formula	space group	system	functional	remark	result
(001)-oriented Rh₆GeAl₅ surface	Immm	-	ML-RPBE	-	E_ads of H₂O (RPBE) -0.2 eV
Sb(0001) on Hf-ended SrHfO3(101) (orthorhombic perovskite structure)	-	-	ML-r2SCAN+rVV10 with HSE06 band edges	-	Schottky barrier height for electrons 3.4 eV
CdTiWO₆	R3	-	ML-r²SCAN	-	high-frequency dielectric constant 5.3
AlAs/In0.25Ga0.75As on GaP(001)	-	-	ML-HSE06+SOC	this method failed a lab check	ΔEv (AlAs relative to In₀.₂₅Ga₀.₇₅As) -0.7 eV
monolayer HfS2 on Y(0001)	-	-	ML-r2SCAN+rVV10	-	unrelaxed interfacial cleavage energy 2.6 J/m2
Ag₃Sb/3C-SiC(001) stack	-	-	ML-r2SCAN with HSE06 band edges	this method failed a lab check	Schottky barrier height for electrons 0.4 eV
interface of GaSb with Al₀.₂₅Ga₀.₇₅As₀.₂₅Sb₀.₇₅ on a (001) In₀.₅₃₅Al₀.₄₆₅As substrate	-	-	ML-HSE06+SOC	this method failed a lab check	ΔEc (Al₀.₂₅Ga₀.₇₅As₀.₂₅Sb₀.₇₅ relative to GaSb) 0.0 eV
amorphous HfSiO₄/N₃Ti interface	-	-	ML-r²SCAN	a learned potential made the glass; this method failed a lab check	effective work function 4.3 eV
Ba₄Sr₉Sn₆Sb₁₅As₃	P1	-	ML-r2SCAN+rVV10	-	estimated band gap 0.5 eV
La4Hf3O12	P1	-	ML-r²SCAN	-	mean linear CTE at 300 K 8 ppm/K
NaSc₃S₄	Cmmm	-	ML-r2SCAN+rVV10	-	estimated band gap 0.0 eV
TiDy2	P6/mmm	(11-22) surface	ML-r²SCAN	-	workfunction 3.2 eV